Surrogate-model predictions for known or invented materials (not simulated directly):

[ML-DFT-r2SCAN] Al₅InSc [P4/mmm]: intrinsic resistivity at 300 K = 12.8 micro-ohm cm
[ML-r2SCAN+rVV10 with HSE06 band edges] Al₃Sc(111)/YAlO₃(001) interface: n-type Schottky barrier = 2.96 eV
[ML-DFT-HSE06] VO(AsO4) [P212121], As on V's site (remark: further charges may be stable): (+/0) defect level above the top of the valence band = 1.13 eV
[ML-r2SCAN+rVV10] amorphous zinc silicon calcium oxide (Zn₀.₆₃Si₀.₂₈Ca₀.₀₉O₁.₂₈) (remark: a learned potential made the glass): gravimetric density = 4.24 g/cc
[ML-DFT-HSE06] AgAsCaO₄ [Cmcm], point defect Sr(Ag) (remark: further charges may be stable): (+/0) defect level above the top of the valence band = 3.14 eV
[ML-DFT-r2SCAN] Au₂O₈SbTa(041) surface [C222₁], from the bulk band edges: valence band maximum below the vacuum level = 7.50 eV
[ML-DFT-r2SCAN] Ga₂GeO₈Sm₂ [C2/m]: high-frequency dielectric constant = 3.79
[ML-HSE06 with spin-orbit coupling where it matters, over all directions] InNb3(PO4)6 [R3]: average electron effective mass = 5.8 m₀
[ML-DFT-r2SCAN] Ir₃Sn [Pm3̄m]: E_f = -0.02 eV per atom
[ML-DFT-r2SCAN] Ag2MgSiS4 [Pc], (010) surface: valence band maximum below the vacuum level = 6.10 eV
[an ML model of the study of a defect (r2SCAN, against HSE06's band edges, with one trapped carrier's self-interaction removed)] O₆SiZr₂ [P6₂22], point defect Cuᵢ (remark: further charges may be stable): ΔEf of the defect at midgap under optimal growth conditions for its formation = 1.92 eV
[ML-DFT-r2SCAN] La₃Sc [I4/mmm]: Drude plasma energy ħΩ_p = 3.66 eV
[ML-DFT-r2SCAN] C₁₆H₁₂O₁₁U [Cmcm]: average electron effective mass = 28 m₀
[ML-DFT-r2SCAN] F₈Sc₂Zn [C2/m]: E_f = -3.70 eV per atom
[ML-r2SCAN with hybrid band edges] Al₀.₇P₀.₃O₁.₈/GaN (remark: a learned potential made the glass; this method failed a lab check): conduction-band offset (Al₀.₇P₀.₃O₁.₈ minus GaN) = 3.67 eV
[ML-r2SCAN+rVV10 with HSE06 band edges] Cs₂I₂O₈S₂Ti [Cm], point defect Mgᵢ, growth conditions giving the lowest defect formation energy (remark: further charges may be stable): defect formation energy at mid-gap = 1.97 eV
[ML-r2SCAN+U] Ca₂LiMoO₆ [P2₁/c]: average electron effective mass = 3.3 m₀
[ML-r2SCAN+rVV10 with HSE06 band edges] film of HfO₂(001) (P4₂/nmc) on AgYTe₂(001) (P4̄2₁m): valence-band offset (HfO₂ minus AgYTe₂) = -4.09 eV
[ML-r2SCAN+rVV10] amorphous Ge10Se78Te12 (remark: a learned potential made the glass): ΔEf = 0.01 eV per atom
[ML-r2SCAN with HSE06 band edges] OSrTeZn [P3m1], point defect Mg(O) (remark: further charges may be stable): (+/0) defect level above the top of the valence band = 1.64 eV
[ML-DFT-r2SCAN] MgWOsZn [F-43m], (210) surface: WF = 3.98 eV
[ML-DFT-r2SCAN] Pt₄W [I4/m], neutral point defect V(W), W-rich chemical potentials: formation enthalpy = 1.65 eV
[ML-r2SCAN+rVV10] amorphous zinc tantalum indium oxide (Zn₀.₆₅Ta₀.₂₈In₀.₀₇O₁.₄₅₅) (remark: a learned potential made the glass): gravimetric density = 6.76 g/cc
[ML-r2SCAN+U] Br₈TiV₃ [Cc]: average electron effective mass = 10.7 m₀
[ML-DFT-r2SCAN] Al₂RhZn(100) surface [I4/mmm]: surface energy σ = 1.03 J m⁻²
[ML-DFT-r2SCAN] Cr3Si5 [Fdd2]: shear modulus = 158 GPa
[ML-DFT-r2SCAN] B₂BeCl₂O₁₄Y₂ [P2₁/c]: ε(0) = 7.6
[ML-HSE06+SOC] GaAsSb (Sb fraction 0.375)–GaSb heterointerface, (110) orientation, at the in-plane lattice constant of AlAs₀.₁₂₅Sb₀.₈₇₅ (remark: this method failed a lab check): valence-band offset (GaAs₀.₆₂₅Sb₀.₃₇₅ minus GaSb) = -0.16 eV
[ML-r2SCAN+rVV10 with HSE06 band edges] Be₁₂STe₁₆Zn₅ [Amm2], point defect Zn(Be) (remark: further charges may be stable): (+/0) defect level above the top of the valence band = 0.01 eV
[ML-DFT-r2SCAN] CrGaN₂Sr [P4/mmm]: estimated VBM–CBM gap = 0.00 eV
[ML-DFT-r2SCAN] Al₂Fe₉K(210) surface [I4₁/amd]: WF = 3.41 eV
[ML-DFT-r2SCAN] amorphous Al90Sc10 oxide (remark: a learned potential made the glass): estimated bandgap with tail states = 4.18 eV